1. NaLiHgSe₂ in C2/m, No. 12: ML-r2SCAN+rVV10 hole effective mass mh* 0.79 m₀
2. zincblende aluminum nitride, Si dopant on a N site: ML-r2SCAN with HSE06 band edges (remark: further charges may be stable) (1+/0) donor level above the valence band 2.34 eV
3. ordered MgTe₀.₅Se₀.₅ in Cm, No. 8: ML-r2SCAN+rVV10 (remark: without LO-TO splitting) maximum zone-center phonon frequency (no LO-TO splitting) 298 1/cm
4. 1L ZrSe₃ contacted by TaS₂: ML-r2SCAN+rVV10 work of separation without relaxation 0.32 J/m2
5. MnV6Sb2Se12 in P-31m, (0001) surface: ML-r2SCAN+D4 ionization potential (IP) 4.59 eV
6. B-type pentoxide-structured Nb₂O₅(100) with a Mg(0001) overlayer: ML-r2SCAN+rVV10 with HSE06 band edges Ec − EF at the interface 0.29 eV
7. Ni₃W electrode on a-ZrO₂: ML-r2SCAN (remark: a learned potential made the glass) ideal work of separation with unrelaxed surfaces 2.05 J/m2
8. Mo₂N/GaN(0001) interface: ML-r2SCAN with HSE06 band edges (remark: this method failed a lab check) Ec − EF at the interface 1.02 eV
9. Sc3GaN in Pm-3m, N migration by the interstitial mechanism, path: the easiest: ML-r2SCAN on a learned potential's paths activation barrier for hopping 1.79 eV
10. BiP2S4 in C2, (001) surface: ML-r2SCAN+rVV10 surface formation energy 0.20 J/m2
11. aluminum silicon oxynitride glass (Si/(Al+Si) = 0.4, N/(N+O) = 0.53): ML-r2SCAN+rVV10 (remark: a learned potential made the glass) E 193 GPa
12. Sr₂Sb₂Zn in Immm, No. 71, (103)-oriented surface: ML-r2SCAN electron work function 3.30 eV
13. ZnO/In₀.₁₈₇₅Al₀.₁₂₅Ga₀.₆₈₇₅N, (0001) orientation, at the in-plane lattice constant of ZnO: ML-HSE06+SOC (remark: this method failed a lab check) electron barrier from the first layer into the second layer -0.03 eV
14. fluorite-structured CaF₂(110) with a TiAl(101) overlayer: ML-r2SCAN+rVV10 with HSE06 band edges Ec − EF at the interface 2.95 eV
15. Ta₀.₅₁B₀.₃₁W₀.₁₈O₂.₂₈ glass: ML-r2SCAN with HSE06's shift (remark: a learned potential made the glass; this method failed a lab check) estimated Tauc bandgap Eg 4.38 eV
16. yttrium oxyfluoride in R-3m, No. 166, Hf dopant on an Y site, growth conditions giving the lowest defect formation energy: ML-r2SCAN with HSE06 band edges (remark: further charges may be stable) defect formation energy with EF halfway between the VBM and CBM -1.02 eV
17. tetragonal Pd₄S(001)/tetragonal Sr₂ZnN₂(110) Schottky contact: ML-r2SCAN+rVV10 with HSE06 band edges (remark: this method failed a lab check) Ec − EF at the interface 0.53 eV
18. lanthanum silicon tantalum oxynitride glass (Si/(La+Si+Ta) = 0.42, Ta/(La+Si+Ta) = 0.05, N/(N+O) = 0.14): ML-r2SCAN (remark: a learned potential made the glass) estimated gap with tail states 3.60 eV
19. iridium in Fm-3m, No. 225, rhodium dissolved at low concentration: ML-r2SCAN impurity solution energy relative to its pure element -0.09 eV
20. Nb5Al3B in P63/mcm: ML-r2SCAN electrical resistivity at 300 K 48 μΩ cm
21. Bi(0001) on ZrO2(001) (baddeleyite structure): ML-r2SCAN+rVV10 (remark: this method failed a lab check) separation work 0.41 J/m2
22. Be₄ZnSe₅ in R3m, No. 160, (0001)-oriented surface: ML-r2SCAN ionization potential (IP) 5.75 eV
23. SbB₂O₂F₅ in P-1, No. 2: ML-r2SCAN+U conduction-band effective mass 2.54 m₀
24. ThFe4P2 in Pnnm, (013) surface: ML-r2SCAN electron work function 3.81 eV